Machine-learning estimates, not calculations

Formula	Theory	Remark	Ideal work of separation (W_sep) [J/m²]
Bi2Te2Se(0001) [R-3m]/MgO(100) [Fm-3m] interface	ML-r²SCAN+rVV10	-	0.3
Fm-3m Cu(111) on P-4m2 CdZnTe2(100) [zincblende (110)]	ML-r²SCAN+rVV10	this method failed a lab check: work of separation	1.2
Pm-3m SmRh(100) on I-42d ZnGeAs2(110)	ML-r²SCAN+rVV10	this method failed a lab check: work of separation	2.7
ZrO2(110) [Fm-3m]/Li2S(110) [Fm-3m] interface	ML-r²SCAN+rVV10	-	1